Estimated by a model fitted to DFT

Task: estimate the estimated r2SCAN+rVV10 result for cubic TmIn3(100) deposited on hexagonal Cr2AlC(0001).
Answer: separation work 3.47 J/m2

Task: estimate the estimated r2SCAN+rVV10 result for orthorhombic ZrGe2(010) deposited on orthorhombic InSbS3(001) (remark: this method failed a lab check: work of separation).
Answer: separation work 1.58 J/m2

Task: estimate the estimated r2SCAN+rVV10 result for Aea2 Si2CN4(100) on P-3m1 ZrSe2(0001).
Answer: separation work 0.31 J/m2

Task: estimate the estimated r2SCAN+rVV10 result for I4/mcm Zr2Ni(110) on Pbcn W2C(010).
Answer: separation work 5.05 J/m2

Q: What does estimated r2SCAN+rVV10 give for monoclinic TaTe2(20-1) deposited on trigonal PbSb2O6(11-20) (remark: this method failed a lab check: work of separation)?
A: The separation work is 0.32 J/m2.

Q: What does estimated r2SCAN+rVV10 give for hexagonal Tl(10-11) deposited on monoclinic Nb2Se3(10-1)?
A: The separation work is 0.65 J/m2.

Task: estimate the estimated r2SCAN+rVV10 result for cubic Fe(110) deposited on hexagonal Na3P(0001) (remark: this method failed a lab check: work of separation).
Answer: separation work 0.71 J/m2

Task: estimate the estimated r2SCAN+rVV10 result for P63/mmc VP(10-10) on Pmmn CuTe(001).
Answer: separation work 0.46 J/m2

Q: What does estimated r2SCAN+rVV10 give for TiO2(112) [I41/amd] deposited on orthorhombic Rb2Se3(010)?
A: The separation work is 0.51 J/m2.

Task: estimate the estimated r2SCAN+rVV10 result for Pm-3m YZn(110) on Pnma P2O5(100) (remark: this method failed a lab check: work of separation).
Answer: separation work 0.96 J/m2

Q: What does estimated r2SCAN+rVV10 give for orthorhombic Pd3Te2(010) deposited on tetragonal AgLaOS(102) (remark: this method failed a lab check: work of separation)?
A: The separation work is 1.05 J/m2.

Q: What does estimated r2SCAN+rVV10 give for tetragonal Nb3B2(100) deposited on tetragonal IrO2(100)?
A: The separation work is 4.68 J/m2.

Q: What does estimated r2SCAN+rVV10 give for cubic Ir(110) deposited on tetragonal CuAlS2(101) (remark: this method failed a lab check: work of separation)?
A: The separation work is 2.12 J/m2.

Task: estimate the estimated r2SCAN+rVV10 result for cubic K2Se(110) deposited on rhombohedral B6O(01-12).
Answer: separation work 0.98 J/m2

Q: What does estimated r2SCAN+rVV10 give for the Au(111)–YB-terminated aluminium diboride-type YB2(11−21) interface (remark: this method has passed no lab check, and failed one on pairs that react)?
A: The ideal work of separation (W_sep) is 2.48 J/m2.

Task: estimate the estimated r2SCAN+rVV10 result for tetragonal MoSi2(110) deposited on hexagonal ZnS(0001)A (remark: this method failed a lab check: work of separation).
Answer: separation work 1.27 J/m2